cubic YNiSb(110) on cubic Ge(110), coincidence cell 3 / ML-r2SCAN+rVV10 (remark: this method failed a lab check) / work per unit area to separate the interface into two free surfaces: 1.92 J m⁻²
K$_2$Mg$_3$SiAs$_4$ (space group P2$_1$/c), point defect V$_{\mathrm{As}}$, in the growth that favours it most / ML-r2SCAN with HSE06 band edges (remark: further charges may be stable) / defect formation energy with E$_F$ halfway between the VBM and CBM: 1.71 eV
non-crystalline SiTaTiON (29.2 at.% Si, 4.2 at.% Ta, 1.4 at.% Ti, 52.2 at.% O and 13 at.% N) / ML-DFT-HSE06 (remark: a learned potential made the glass) / predicted band gap including tail states: 3.50 eV
In$_{0.25}$Al$_{0.25}$Ga$_{0.5}$As/GaAs$_{0.125}$P$_{0.875}$ heterojunction, coherently strained to (001)-oriented GaAs / ML-HSE06 with spin–orbit coupling (remark: this method failed a lab check) / valence band offset of In$_{0.25}$Al$_{0.25}$Ga$_{0.5}$As with respect to GaAs$_{0.125}$P$_{0.875}$: 0.20 eV